# Neural-network predictions

Calculations on OsIrGeP7 [Pc] with ML-DD-r2SCANH with spin-orbit coupling yield a lowest direct band-to-band transition energy minus band gap in DD-r2SCANH of 0.169 eV.
Calculations on Zn3Ni4Si4 [Immm] with ML-r²SCAN yield an AU of 0.65.
Calculations on InGa4Sb5 [Imm2] (at 300 K) with ML-r2SCAN+rVV10 yield a median mean free path Λ of thermal energy carriers of 285 nm.
Calculations on SrNbZn3 [Pm-3m] with ML-r²SCAN yield an ε″ (interband, 0.5 eV) of 29.5.
Calculations on La2Pt6AsB [I4mm] with ML-r²SCAN yield a plasmonic quality factor −ε1/ε2 at 633 nm of 0.11.
Calculations on the lanthanum rhodium copper silicide La2RhCuSi4 [Amm2] with ML-r²SCAN yield a reflectance at a wavelength of 633 nm of 52.1 %.
With ML-r²SCAN, we obtain for PrTi2Si2 [I4/mmm] a ρ0 × λ of 23.8 ×10⁻¹⁶ Ω m².
With ML-r2SCAN shifted to the HSE06 gap, we obtain for AgGa(SeO4)2 [P-3] an E_onset (direct absorption, α = 10/μm) of 6.09 eV.
Calculations on Y3Pt2In3 [P-62m] with ML-r²SCAN yield an average volume per atom of 23.3 Å3/atom.
With ML-r²SCAN, we obtain for Ti8NH2 [P-3m1] a modulus of elasticity of 130 GPa.
Calculations on intermetallic BaNiBi2 [R-3m] with ML-r²SCAN yield an ε″ (interband, 0.75 eV) of 35.0.
With ML-r2SCAN shifted to the HSE06 gap + SOC, we obtain for the calcium magnesium uranium oxide Ca2MgUO6 [P21/c] a η_max of an ideal 0.5 μm thick solar cell (direct transitions only) of 0.2 %.